Predictions of a model fitted to DFT for possibly hypothetical materials

## KTaO3(110) (cubic perovskite type) with a Pt3Sn(111) overlayer
ML-r2SCAN+rVV10 with HSE06 band edges results
n-type barrier height: 0.02 eV

## Pb(001) on AlF3(10−10) (rhombohedral trifluoride structure)
ML-r2SCAN+rVV10 with HSE06 band edges results
n-type barrier height: 1.67 eV

## MoO3(100) (molybdite type) with a K(110) overlayer
ML-r2SCAN+rVV10 with HSE06 band edges results
n-type barrier height: 0.26 eV

## Ca-terminated CaTiO3(010) (orthorhombic perovskite type) with a Cu(001) overlayer
ML-r2SCAN+rVV10 with HSE06 band edges results
n-type barrier height: 0.96 eV

## Al2O3(01−12) (corundum structure) with a Cd(0001) overlayer
ML-r2SCAN+rVV10 with HSE06 band edges results
n-type barrier height: 3.72 eV

## LaOCl(001) (matlockite type) with a Cr(110) overlayer
ML-r2SCAN+rVV10 with HSE06 band edges results
n-type barrier height: 1.39 eV

## LaPO4(010) (monazite type) with an Au(001) overlayer
ML-r2SCAN+rVV10 with HSE06 band edges results
n-type barrier height: 4.28 eV

## GeO2(100) (rutile structure) with a Pb(111) overlayer
ML-r2SCAN+rVV10 with HSE06 band edges results
n-type barrier height: -0.32 eV

## Ta2O5(100) (B-type pentoxide type) with a RuAl(110) overlayer
ML-r2SCAN+rVV10 with HSE06 band edges results
n-type barrier height: 1.03 eV

## MgTiO3(0001) (ilmenite type) with an Au(001) overlayer
ML-r2SCAN+rVV10 with HSE06 band edges results
n-type barrier height: 3.06 eV

## Pd(111) on KTaO3(110) (cubic perovskite structure)
ML-r2SCAN+rVV10 with HSE06 band edges results
n-type barrier height: 0.19 eV

## Os(0001) on Ga2O3(0001) (corundum structure)
ML-r2SCAN+rVV10 with HSE06 band edges results
n-type barrier height: 1.99 eV

## LaScO3(010) (orthorhombic perovskite type) with an Os(0001) overlayer
ML-r2SCAN+rVV10 with HSE06 band edges results
n-type barrier height: 3.13 eV

## CaMoO4(001) (scheelite type) with a TiN(001) overlayer
ML-r2SCAN+rVV10 with HSE06 band edges results
n-type barrier height: 0.34 eV

## Ir(001) on Li3PO4(110) (lithiophosphate structure)
ML-r2SCAN+rVV10 with HSE06 band edges results
n-type barrier height: 4.92 eV

## Tl(0001) on SnO2(110) (rutile structure)
ML-r2SCAN+rVV10 with HSE06 band edges results
n-type barrier height: -0.47 eV